Learned estimates of DFT results for possibly hypothetical materials (not simulated directly).

crystal; method; remark; θ_c [deg]
Mo(110)/LiF(110) stack; ML-r2SCAN+rVV10; this method failed a lab check; 143
Pb(001)/Si-terminated RuSi(111) stack; ML-r2SCAN+rVV10; this method failed a lab check; 0
Pt₃Sn(111)/WB(112) stack; ML-r2SCAN+rVV10; this method failed a lab check; 11
Au(001) on SrMoO4(112) (scheelite structure); ML-r2SCAN+rVV10; this method failed a lab check; 126
Os(0001) on PdSi(011) (MnP structure); ML-r2SCAN+rVV10; this method failed a lab check; 90
Pt₃Sn(111)/MgAl₂O₄(001) stack; ML-r2SCAN+rVV10; this method failed a lab check; 123
CuPd(110) on Ca-ended CaTiO3(010) (orthorhombic perovskite structure); ML-r2SCAN+rVV10; this method failed a lab check; 116
Bi(0001)/ZrSiO₄(101) stack; ML-r2SCAN+rVV10; this method failed a lab check; 61
Cu(111)/IrSi(011) stack; ML-r2SCAN+rVV10; this method failed a lab check; 47
Cu₃Au(111)/SrHfO₃(001) stack; ML-r2SCAN+rVV10; this method failed a lab check; 109
Ga(010)/KCl(001) stack; ML-r2SCAN+rVV10; this method failed a lab check; 148
Pt3Sn(111) on BiOCl(001) (matlockite structure); ML-r2SCAN+rVV10; this method failed a lab check; 141